Estimates, from a fitted model

The room-temperature ML-estimated thermal conductivity k in Rb1 Se6 Zr2 is 1.90 W/mK.

The room-temperature ML-estimated thermal conductivity k in Cu8SnS6 is 0.425 W/mK.

The room-temperature ML-estimated thermal conductivity k in Ag2 Br3 Cs1 is 0.105 W/mK.